Surrogate-model predictions

ML-HSE06 gives an O_i interstitial beside a K interstitial in monoclinic HfO2 [P21/c] a binding energy in the neutral charge state of 3.34 eV.
ML-estimated HSE06 gives a single As atom replacing C and an interstitial Mn atom side by side in 3C-SiC [F-43m] a binding energy (attraction positive) for As_C(+1) + Mn_i(0) → As_C–Mn_i(+1) of 0.08 eV.